Surrogate-model predictions

crystal & functional & work of separation [J m⁻²] \\
\hline
Fm$\bar{3}$m Li$_3$Sb(100) grown on Pm$\bar{3}$m Ca$_3$PN(110) & surrogate r²SCAN+rVV10 & 1.2 \\
P4/nmm Ta$_2$Se(001) grown on Fm$\bar{3}$m Ni(100) & surrogate r²SCAN+rVV10 & 1.9 \\
P$\bar{3}$m1 ZrTe$_2$(0001) grown on P$\bar{3}$1c Ti$_3$O(10$\bar{1}$0) & surrogate r²SCAN+rVV10 & 1.8 \\
P4/mmm FePt(001) grown on P4/mmm MnIr(110) & surrogate r²SCAN+rVV10 & 4.7 \\
Pmmn Cu3Al(001) on R-3m Bi3Se4(0001) & surrogate r²SCAN+rVV10 & 1.2 \\
Pcca BiGaO$_3$(010) grown on Pnma Sr$_2$Sn(100) & surrogate r²SCAN+rVV10 & 2 \\
I4/mmm Bi$_2$O$_2$Se(103) grown on P4$_2$/mnm MnF$_2$(100) & surrogate r²SCAN+rVV10 & 0.5 \\
Pnma CaH2(001) on P-3m1 Pd3P2S8(0001) & surrogate r²SCAN+rVV10 & 0.2 \\